{"compound": "D022 WNi3", "method": "ML-r2SCAN meta-GGA", "formation energy from the elements [eV per atom]": -0.02}
{"compound": "SrAgZn2Sn", "space_group": "#44", "system": "pair of Ag_Sn and Sn_Ag antisite defects, charge: 0", "method": "ML-r2SCAN meta-GGA", "formation energy of a close antisite pair [eV]": 0.15}